compound	space group	method	mean electron mass [electron masses]
Y2LuSc9Bi12O36	No. 111	ML-DFT (r2SCAN)	0.56
NaTaN2	No. 189	ML-DFT (r2SCAN)	0.71
Na2Mg2PtO6	No. 12	ML-r²SCAN+U	7.4
BaBr2·H2O	No. 62	ML-r²SCAN, without spin-orbit coupling, over all directions	0.35